A fitted model's guesses for possibly hypothetical materials (not simulated directly)

When Y2ZrO5 in Pc is calculated with ML-hybrid DFT (HSE06), the predicted least direct gap with spin-orbit coupling is 5.53 eV.